Surrogate-model predictions (not simulated directly).

Calculations on a-Si0.54Mg0.32Ca0.14O0.57N0.65 with ML-r²SCAN+rVV10 (remark: a learned potential made the glass) yield an average number of nearest neighbors per cation of 4.49.
Calculations on the calcium hafnium carbide Ca11HfC24 [#12] with ML-r²SCAN shifted to the HSE06 gap yield an optical constant n at 589 nm of 2.67.
With ML-r²SCAN+rVV10 with HSE06 band edges, we obtain for cubic ZrO2 (111) on cubic RbH (100) a band offset CBM(film) − CBM(substrate) of -1.56 eV.
With ML-r2SCAN, we obtain for the magnesium cadmium indium selenide MgCd4In4Se11 [#70] a refractive index of 2.81.
With ML-r²SCAN+rVV10, we obtain for ordered Mg0.5Zn0.5Te0.75Se0.25 [#5] a cell volume per atom of 29.0 Å³ per atom.
Calculations on Y2Pt4InAl [P-3m1] with ML-r2SCAN yield an interband ε2 at 1.25 eV of 22.7.
With ML-r2SCAN, we obtain for La2Ag4InAl3 [P-4m2] an unscreened Drude ħω_p of 4.78 eV.
Calculations on the strontium yttrium platinum oxide Sr2YPtO6 [#14] with ML-r2SCAN yield a F_vib including zero-point energy at 100 K of 52.8 meV per atom.